Formula, Symmetry, System, Functional, Adsorption energy E_ads of O at the r2SCAN level [eV]
SrFeP, P4/nmm, (100) surface, ML-r2SCAN, -2.31